Surrogate-model predictions

Formula & System & Functional & Activation energy for migration [eV] \\
\hline
zinc-blende ZnTe & 0 state of the interstitial Pt atom & ML-r2SCAN & 0.62 \\